Approximate values: calculated results with some random noise added.

In approximate HSE06, the metastable (-1/-2) CTL below the CBM associated with a Ga–Ga defect pair (Ga_Al–Ga_Al) in α-Al2O3 (R-3c, #167) (remark: some electrons of Ga_Al–Ga_Al(-2) may be the host's own) is 0.67 eV.
In approximate r²SCAN, the energy with respect to the main interfacial site when replacing silicon in the first atomic layer of Si0.75Ge0.25 associated with Tl incorporated on Ge or Si sites at the boundary between the Si0.75Ge0.25 layer and the underlying Si(001) (1.69×10¹⁴/cm²) (remark: the alloy is an ordered stand-in) is 0.09 eV.
Note on vacancy-assisted diffusion of substitutional Cl on O sites in garnet Al5Y3O12 (q = +1) (remark: At the highest saddle the closed shell isn't the lowest electronic state): migration barrier in all three dimensions with approximate HSE06 is about 3.4 eV.
For the Schottky barrier height for electrons for a TiCu contact to diamond (111) (remark: this method failed its lab check), the approximate r²SCAN with HSE06 band edges value is about 4.14 eV.
Within approximate HSE06, the dopant energy on the Ga sublattice deep inside GaAs, relative to the primary interface site for Ga- or In-site Ge at the In0.25Ga0.75As-on-GaAs(001) interface (1.56×10¹⁴/cm²) comes to about 0.10 eV.
Property: migration barrier in all three dimensions; system: vacancy-assisted diffusion of substitutional Ga on Rh sites in fcc Rh; approximate r²SCAN value: 1.8 eV.
For interstitial Pd (Pd_i) diffusion in wurtzite ZnO (q = +1, unpaired electrons: 1), the 3D migration energy Em (upper bound) at the approximate r²SCAN level of theory is about 0.56 eV.
We report the approximate HSE06 (-1/-2) CTL below the CBM for a C–C defect pair (C_As–C_As) in B3 AlAs (remark: at or just beyond a band edge in HSE06) as 2.0 eV.
Property: (-1/-2) CTL above the VBM; system: a Zn–Ca defect pair (Zn_Al–Ca_Al) in wurtzite AlN; approximate r²SCAN value: about 1.9 eV.
In approximate r²SCAN+rVV10, the energy per unit area to separate the interface into unrelaxed slabs associated with single-layer SnSe2 supported on TaSe2 is 0.34 J m-2.
At the approximate r²SCAN+rVV10 with HSE06 band edges level, the valence band offset Ev(NiTiO3) − Ev(ZnTe) for the NiTiO3 (0001)/ZnTe (111)B heterojunction is -1.69 eV.
For the metastable (0/-1) CTL below the CBM of a Mg–C defect pair (Mg_Zr–C_O) in monoclinic ZrO2, approximate HSE06 yields about 1.71 eV.
The predicted pair binding energy (positive if bound) for neutral pair from neutral constituents for a H–Sn defect pair (H_i–Sn_C) in cubic diamond (C), using approximate HSE06, is -0.6 eV.
Density functional theory with approximate HSE06 puts the barrier to migration along the (0 0 1) plane for interstitial Mn (Mn_i) diffusion in wurtzite GaN (q = +2, unpaired electrons: 5) at 1.4 eV.
The approximate r²SCAN number for the (1 0 0) in-plane migration barrier (upper bound) of vacancy-assisted diffusion of substitutional C on O sites in monoclinic ZrO2 (q = 0) is 3.3 eV.
